Estimates for ideal, clean interfaces

* Ti$_2$N (111) on a Ca (100) substrate: ML-estimated r²SCAN+rVV10 work of separation 1.8 J/m²
* BaAg$_2$ (011) on a BiPO$_4$ (10$\bar{1}$0) substrate: ML-estimated r²SCAN+rVV10 (remark: this method failed a lab check: work of separation) work of separation 1.4 J/m²